Estimates, from a fitted model

Columns: ML-estimated Poisson's ratio; ML-estimated average volume per atom [Å³]; ML-estimated thermal conductivity [W/(m K)]
SiB₂F₅, 0.27 15.16 2.08
KYb2SmTe2S3, 0.26 27.9 1.25
Hg0.9Cd0.1Te, 0.35 33.5 0.93